Estimates for ideal, clean interfaces

Q: What does estimated r2SCAN+rVV10 give for the NiAl(110)/Zr-terminated ZrB2(0001) (aluminium diboride type) interface (remark: this method has passed no lab check, and failed one on pairs that react)?
A: The work of separation is 4.1 J/m².